These calculated values have been blurred a little, so none is exact

## α-quartz SiO2 (space group P3221), Ga on Si's site next to interstitial Cu
approximate HSE06 results
remark: the host may rearrange around Ga_Si–Cu_i(-2); the host may rearrange around Cu_i(-1)
binding energy (positive if they attract) (Fermi level at the conduction band's bottom): -0.51 eV

## diamond cubic Si (space group Fd-3m), Al on Si's site next to Ga on Si's site
approximate HSE06 results
energy of the 0/-1 transition above the valence band top: -0.02 eV

## monoclinic HfO2 (space group P21/c), one Ba atom in place of a host Hf atom adjacent to interstitial H
approximate HSE06 results
remark: the host may rearrange around Ba_Hf(0)
neutral complex dissociation energy: 4.25 eV

## crystalline InGaZnO4, with Ga and Zn ordered in rows, Ga on Zn's site next to a vacancy of In
approximate HSE06 results
remark: Ga_Zn–v_In(+2) can rearrange into a lower defect; the host may rearrange around Ga_Zn–v_In(+2); a lower state of Ga_Zn–v_In(+2) may be missing; the host may rearrange around Ga_Zn–v_In(+1); Ga_Zn–v_In can rearrange into a lower defect
+2/+1 ionization level above the VBM: 0.66 eV

## ZB InP, substitutional C on the P sublattice beside Be on the In site
approximate HSE06 results
binding energy, neutral complex from neutral partners: 0.15 eV

## Cu2O (space group Pn-3m), N on O's site
approximate HSE06 results
0/-1 thermodynamic level (from VBM): 0.57 eV

## C (space group Fd-3m), arsenic on the carbon site paired with germanium on the carbon site
approximate HSE06 results
binding energy at E_F = mid-gap: -2.58 eV

## wurtzite GaN, B_Ga-In_Ga pair
approximate HSE06 results
binding energy for all-neutral constituents: 0.22 eV

## In2O3, +4 state of the interstitial W atom, bixbyite
approximate r2SCAN results
remark: In r2SCAN a form with the displaced host atom further from the guest, or the host further rearranged, lies up to 1.2 eV below the lowest compact form; If the spin changes on the way, to 2 unpaired electrons, the barrier in r2SCAN could be as low as 1.58 eV; If the spin changes on the way, to 2 unpaired electrons, the barrier in HSE06 could be as low as 1.50 eV
long-range migration barrier (in all three dimensions): 1.92 eV

## monoclinic ZrO2, substitutional nitrogen on the oxygen sublattice next to a vacancy on the oxygen site
approximate HSE06 results
equilibrium binding energy at mid-gap: 0.43 eV

## SiC, interstitial Mn atom with charge +1, 3C
approximate r2SCAN results
remark: At the highest saddle the closed shell isn't the lowest electronic state; If the spin changes on the way, to 4 unpaired electrons, the barrier in r2SCAN could be as low as 2.45 eV; If the spin changes on the way, to 4 unpaired electrons, the barrier in HSE06 could be as low as 2.24 eV; If the spin changes on the way, to 2 unpaired electrons, the barrier in r2SCAN in the smaller cell could be as low as 3.25 eV
activation energy for migration (in all three dimensions): 4.05 eV

## HfZrO4, Na atom at an interstitial site in charge state +1, ordered ferroelectric
approximate r2SCAN results
migration enthalpy (along [1 0 0]): 2.59 eV